Estimated by a model fitted to DFT

With estimated r²SCAN+rVV10, we obtain for HgIn(10-14)/Co<sub>2</sub>Si(101) an interface separation energy of 2.35 J m-2. Calculations on Pd<sub>3</sub>Sn(100)/Fe<sub>3</sub>Si(111) with estimated r²SCAN+rVV10 yield an interface separation energy of 3.68 J m-2. Calculations on Si(110)/PdS(110) with estimated r²SCAN+rVV10 yield an interface separation energy of 1.99 J m-2. Calculations on P21/c MoO2(010) on P63/mmc Na3P(0001) with estimated r²SCAN+rVV10 (remark: this method failed a lab check: work of separation) yield an interface separation energy of 0.91 J m-2. With estimated r²SCAN+rVV10, we obtain for BaPd(010)/CuInTe<sub>2</sub>(001) (remark: this method failed a lab check: work of separation) an interface separation energy of 1.83 J m-2. With estimated r²SCAN+rVV10, we obtain for Li(100)/WC(10-10) an interface separation energy of 2.76 J m-2. Calculations on TaN(11-20) (P-62m)/BaSnO<sub>3</sub>(100) with estimated r²SCAN+rVV10 (remark: this method failed a lab check: work of separation) yield an interface separation energy of 1.7 J m-2. Calculations on rhombohedral MoS<sub>2</sub>(0001)/LaTaO<sub>4</sub>(100) with estimated r²SCAN+rVV10 yield an interface separation energy of 0.47 J m-2. Calculations on TiSi(001)/Ta<sub>2</sub>O<sub>5</sub>(110) with estimated r²SCAN+rVV10 (remark: this method failed a lab check: work of separation) yield an interface separation energy of 1.54 J m-2. With estimated r²SCAN+rVV10, we obtain for hexagonal Co(10-10)/SmSF(001) (remark: this method failed a lab check: work of separation) an interface separation energy of 1.81 J m-2. With estimated r²SCAN+rVV10, we obtain for P4/mmm NbIr(101) on Fm-3m CdF2(110) (remark: this method failed a lab check: work of separation) an interface separation energy of 1.92 J m-2. Calculations on Ir<sub>3</sub>Si(001)/Gd<sub>3</sub>BiO<sub>3</sub>(20-1) with estimated r²SCAN+rVV10 (remark: this method failed a lab check: work of separation) yield an interface separation energy of 3.42 J m-2. With estimated r²SCAN+rVV10, we obtain for Pb(001) on ZrN(001) (rock salt structure) (remark: this method has passed no lab check, and failed one on pairs that react) a work of interfacial separation per unit area of 1.18 J m-2. Calculations on Cs<sub>2</sub>PtC<sub>2</sub>(11-20)/CaCrO<sub>4</sub>(110) with estimated r²SCAN+rVV10 yield an interface separation energy of 0.69 J m-2. With estimated r²SCAN+rVV10, we obtain for P63/mmc Tm(0001) on Fd-3m LaRu2(111) an interface separation energy of 2.89 J m-2. Calculations on Pm(0001)/Sr<sub>4</sub>As<sub>2</sub>O(001) with estimated r²SCAN+rVV10 (remark: this method failed a lab check: work of separation) yield an interface separation energy of 1.02 J m-2. Calculations on the Cu<sub>3</sub>Au(111)/LiCl(110) interface with estimated r²SCAN+rVV10 (remark: this method failed a lab check: a work of adhesion's change between two substrates) yield a work of interfacial separation per unit area of 0.44 J m-2. Calculations on orthorhombic Ag2BaSnSe4(001) on a cubic SrO(100) substrate with estimated r²SCAN+rVV10 yield an interface separation energy of 0.45 J m-2. Calculations on RuAl(110) on Ta-ended TaN(10−12) (tungsten carbide structure) with estimated r²SCAN+rVV10 (remark: this method has passed no lab check, and failed one on pairs that react) yield a work of interfacial separation per unit area of 4.17 J m-2. Calculations on P63/m Nb3S4(10-10) on Fm-3m RbBr(100) with estimated r²SCAN+rVV10 (remark: this method failed a lab check: work of separation) yield an interface separation energy of 0.78 J m-2. Calculations on the Zn(0001)/polar orthorhombic hafnia-type HfO<sub>2</sub>(210) interface with estimated r²SCAN+rVV10 (remark: this method failed a lab check: a work of adhesion's change between two substrates) yield a work of interfacial separation per unit area of 0.83 J m-2. With estimated r²SCAN+rVV10, we obtain for MoP<sub>2</sub>(021)/TlBiS<sub>2</sub>(10-11) (remark: this method failed a lab check: work of separation) an interface separation energy of 0.99 J m-2. Calculations on ThN(111)/Mo<sub>5</sub>Ge<sub>3</sub>(101) with estimated r²SCAN+rVV10 yield an interface separation energy of 3.47 J m-2. Calculations on Pm-3m VRh3(110) on Cmcm TiSi2(021) with estimated r²SCAN+rVV10 yield an interface separation energy of 4.95 J m-2. With estimated r²SCAN+rVV10, we obtain for Hf(10-10)/PrN(100) (remark: this method failed a lab check: work of separation) an interface separation energy of 2.43 J m-2. Calculations on TiRe(100)/CaCN<sub>2</sub>(11-20) with estimated r²SCAN+rVV10 (remark: this method failed a lab check: work of separation) yield an interface separation energy of 1.39 J m-2. With estimated r²SCAN+rVV10, we obtain for WB<sub>2</sub>(0001)/ScSb(100) an interface separation energy of 2.9 J m-2. Calculations on I4/mcm Mo5Si3(101) on Fd-3m ZrMo2(111) with estimated r²SCAN+rVV10 yield an interface separation energy of 5.34 J m-2. Calculations on PdCoO<sub>2</sub>(0001)/CaZn<sub>2</sub>P<sub>2</sub>(10-11) with estimated r²SCAN+rVV10 (remark: this method failed a lab check: work of separation) yield an interface separation energy of 2.82 J m-2. Calculations on LaRh<sub>2</sub>(100)/ZrSi(010) with estimated r²SCAN+rVV10 yield an interface separation energy of 3.72 J m-2. Calculations on CrSb(10-10)/rhombohedral InSe(0001) with estimated r²SCAN+rVV10 (remark: this method failed a lab check: work of separation) yield an interface separation energy of 0.1 J m-2. Calculations on PdAs<sub>2</sub>(111)/PdGe(101) with estimated r²SCAN+rVV10 yield an interface separation energy of 2.13 J m-2.